Estimates, from a fitted model

Recall: the ML-estimated formation enthalpy per atom of FI (Cmcm) is -0.75 eV/atom.